# Neural-network predictions for real and hypothetical materials

ML-r2SCAN predicts that non-crystalline Ge$_{0.66}$Te$_{0.21}$Se$_{0.13}$ (remark: a learned potential made the glass) has an ε(0) of 25.
ML-r2SCAN predicts that Sr$_2$Al$_3$O$_6$F (P$\bar{1}$) has a conduction-band effective mass of 0.5 m_e.
ML-r²SCAN+rVV10 gives a Zn$_4$Ga$_4$SbAs$_3$S$_4$(110) slab (P222$_1$) an ionisation energy of 5.4 eV.
ML-r²SCAN+U predicts that an Ac$_2$NiO$_4$(111) slab (Cmce) (from the bulk band edges) has an ionisation energy of 4.0 eV.
ML-r2SCAN predicts that (Zr,Rb)O$_x$-inserted amorphous SiO$_2$/HfO$_2$ (inserted cations: 75% Zr, 25% Rb) (remark: a learned potential made the glass; this method failed a lab check; the HfO2 is largely crystalline) has a shift in threshold voltage of -0.67 V.
ML-r2SCAN predicts that a crystalline TaWN$_2$ gate electrode on a-ZrO$_2$, interfacial oxygen 4.5 nm⁻² (remark: a learned potential made the glass; this method failed a lab check) has a metal gate effective work function of 4.4 eV.
ML-HSE06 gives AgMgInTe$_3$ (Cm) a high-frequency dielectric constant of 7.0.
ML-r²SCAN+rVV10 predicts that Tl(0001) on a γ-LiAlO2-structured LiAlO$_2$(100) substrate (remark: this method failed a lab check) has an ideal work of separation of 0.4 J m-2.
ML-r²SCAN+rVV10 gives single-layer WSSe (Se side down) supported on Co(10$\bar{1}$0) an unrelaxed work of separation W$_{sep}$ of 0.9 J m-2.
ML-r2SCAN gives neutral Va$_{\mathrm{V}}$ in V$_5$GeSc$_2$ (I4/mcm) (V-rich growth conditions) an E$_{form}$ of 1.3 eV.
ML-HSE06 predicts that a SrCo$_2$O$_4$(001) slab (I4$_1$/a) (from the bulk band edges) has an ionisation energy of 5.7 eV.
ML-r2SCAN predicts that Hf$_4$Sc$_4$TiNb$_2$C$_9$ (P6$_3$/mmc) has a compression modulus of 188 GPa.
ML-HSE06 with spin–orbit coupling predicts that the junction between InAsP (P content 6.25%) and InAlAs (In content 75%), strained to InP (001) (remark: this method failed a lab check) has a valence band offset E$_v$(InAs$_{0.9375}$P$_{0.0625}$) − E$_v$(In$_{0.75}$Al$_{0.25}$As) of 0.2 eV.
ML-HSE06 with spin–orbit coupling gives In0.125Ga0.875P/GaP on ZnSe(001) (remark: this method failed a lab check) a conduction band offset E$_c$(GaP) − E$_c$(In$_{0.125}$Ga$_{0.875}$P) of -0.1 eV.
ML-r²SCAN+rVV10 gives single-layer GeS supported on Td-MoTe$_2$ an unrelaxed work of separation W$_{sep}$ of 0.3 J m-2.
ML-r²SCAN, from the Fermi surface predicts that Ca5SbI4 (I4/m) has an average Drude plasma frequency of 3.3 eV.
ML-r²SCAN+rVV10 predicts that amorphous Zr59Ni24H17 at 2.401 g/cm³ (remark: a learned potential made the glass) has a formation energy E$_f$ of -0.2 eV per atom.
ML-r2SCAN predicts that Cu$_2$MgGeTeO$_3$ (P1) has a high-frequency dielectric constant of 6.6.
ML-r²SCAN+rVV10 predicts that NaLiSb2S4 (P-1) (at 300 K) has an isotopically pure lattice thermal conductivity of 1.2 W/m-K.
ML-HSE06 gives interstitial H in WO2 (P63/mmc) (remark: further charges may be stable) a charge-state transition level (0/−) referenced to the VBM of 1.9 eV.
ML-r²SCAN, averaged at 300 K, over all directions gives InRhAl$_2$O$_6$ (C2/c) a ⟨m$_h$*⟩ of 4 m_e.
ML-r²SCAN+rVV10 predicts that face-centered cubic Al(111) on a face-centered cubic Pt(110) substrate, coincidence cell 4 (remark: this method failed a lab check) has an ideal work of separation of 5.4 J m-2.
ML-r2SCAN gives a HfScSnP(110) slab (P4/mmm) a work function Φ of 4.1 eV.
ML-PBEsol predicts that Li2PtAl3O6 (R-3m) has a compression modulus of 176 GPa.
ML-r²SCAN+rVV10 predicts that a C$_{16}$H$_{14}$N$_2$O(10$\bar{4}$) slab (P$\bar{1}$) has an E$_{surf}$ of 0.1 J m-2.
ML-r2SCAN predicts that neutral Va$_{\mathrm{Si}}$ in YRu$_2$Si$_2$ (I4/mmm) (Si-rich growth conditions) has an E$_{form}$ of 4.7 eV.
ML-r²SCAN+rVV10 with HSE06 band edges gives the cubic CaTe(100)/tetragonal Pb$_2$ZrTiO$_6$(100) [perovskite (110)] interface, coincidence cell 2 a valence band offset E$_v$(CaTe) − E$_v$(Pb$_2$ZrTiO$_6$) of 2.1 eV.
ML-r²SCAN+U and HSE06 predicts that InCr(LaO$_3$)$_2$ (R$\bar{3}$) has a high-frequency dielectric constant of 4.6.
ML-r2SCAN predicts that VPd$_3$ in contact with InAs(100) has an interface energy per unit area of 0.3 J m-2.
an ML model of a learned potential predicts that non-crystalline Si$_{0.51}$Y$_{0.49}$O$_{1.75}$ has a specific mass of 3.8 g/cc.
an ML model of the study of adsorption in HSE06+D4 (starting from r²SCAN's structures) gives a VB$_2$(0001) slab (P6/mmm) a H adsorption energy (HSE06+D4) of -1.5 eV.
ML-HSE06 gives an inverse spinel NiAl$_2$O$_4$(001) slab (P4$_1$22) (from the bulk band edges) an ionisation energy of 7.2 eV.